Neural-network predictions for possibly hypothetical materials (not first-principles results):

compound & symmetry & functional & valence band maximum below the vacuum level [eV] \\
\hline
NiRaO$_2$(010) surface & Pmmn, orthorhombic & ML-r2SCAN+rVV10 & 2.02 \\
SrH$_2$O(011) surface & Pnma, orthorhombic & ML-r²SCAN & 4.81 \\